Values estimated by a neural network.

With ML-r2SCAN+rVV10, we obtain for the single-layer SnO/Ti(10-11) interface an unrelaxed work of separation W_sep of 1.9 J m-2.